Estimates for ideal, clean interfaces

Compound & Method & Remark & Work per unit area to separate the interface into two free surfaces [J m⁻²] \\
\hline
BaO2 (001) [I4/mmm] deposited on BaSrTi2O6 (110) [I4mm] [perovskite (100)] & surrogate r²SCAN+rVV10 & - & 1.9 \\
LaNi2 (111) [Fd-3m] deposited on Ti3AlC2 (0001) [P63/mmc] & surrogate r²SCAN+rVV10 & - & 2.9 \\
Cu2GeTe3 (010) [Imm2] deposited on TaS2 (0001) [P63/mmc] & surrogate r²SCAN+rVV10 & - & 0.4 \\
CdS (100) [F-43m] deposited on AgLaOS (001) [P4/nmm] & surrogate r²SCAN+rVV10 & - & 1.4 \\
P-6m2 MoC(11-20) on P6222 NbGe2(0001) & surrogate r²SCAN+rVV10 & - & 3.8 \\
R-3c AlF3(10-11) on P41212 TeO2(101) & surrogate r²SCAN+rVV10 & - & 0.3 \\
YSi2 (001) [I41/amd] deposited on K (100) [Im-3m] & surrogate r²SCAN+rVV10 & - & 1.1 \\
As2Te3 (001) [C2/m] deposited on KLaTe2 (0001) [R-3m] & surrogate r²SCAN+rVV10 & - & 0.2 \\
YMg (100) [Pm-3m] deposited on AlTi4N3 (0001) [P63/mmc] & surrogate r²SCAN+rVV10 & - & 2.9 \\
YAg (100) [Pm-3m] deposited on Cu2CdSnS4 (001) [I-42m] & surrogate r²SCAN+rVV10 & this method failed a lab check: work of separation & 3.2 \\
LaPt2 (111) [Fd-3m] deposited on PbTiO3 (110) [Pm-3m] & surrogate r²SCAN+rVV10 & this method failed a lab check: work of separation & 2.2 \\
I4/mmm Pt2Si(101) on P-3m1 Ni2In3(10-10) & surrogate r²SCAN+rVV10 & - & 2.6 \\